Machine-learning estimates, not calculations

formula	symmetry	system	method	remark	result
monoclinic HfO2	P21/c	single Ag atom replacing Hf directly beside one Li atom in an interstitial position	surrogate HSE06	shallow levels aren't counted	transition level for +2/+1 relative to the VBM 0.16 eV
monoclinic ZrO2	-	silver replacing a zirconium atom paired with a Ti_Zr substitution	ML-HSE06	shallow levels aren't counted	thermodynamic charge transition level (-3/-4) from the valence band 4.45 eV